Learned estimates of DFT results for real and hypothetical materials (not first-principles results)

BaVF6 (space group P-1)
functional: ML-r2SCAN+U
universal anisotropy factor A_U: 1.14